1. orthorhombic Ca2SiO4(100)/stannite Cu2CdGeTe4(001) heterointerface: ML-r2SCAN+rVV10 with HSE06 band edges valence-band edge of Ca2SiO4 above that of Cu2CdGeTe4 -2.29 eV
2. K2Li4SbAs (space group Pmm2), Sb and K on each other's sites, charge: 0: ML-r²SCAN site-exchange energy for two neighboring atoms 3.17 eV
3. Co3Mn5O16 (space group Cm, No. 8): ML-r2SCAN+U effective hole mass 8.3 mₑ
4. CCa9N10V2 (space group Cc, No. 9): ML-r2SCANh static k value 14.5
5. bcc Ta(100) on tetragonal AlInP2(100) [zincblende (110)]: ML-r2SCAN+rVV10 with HSE06 band edges (remark: this method failed a lab check) Schottky barrier height for electrons 1.05 eV
6. two-layer CoSnTe slab: ML-r2SCAN+rVV10 (remark: this method failed a lab check) work of separation W_sep 0.493 J/m²
7. Sc9ZnSi3Ge2 (space group Cmmm), (131) surface: ML-r²SCAN WF 3.60 eV
8. CLaPdSi (space group P4/nmm, No. 129), (100) slab: ML-r²SCAN WF 3.30 eV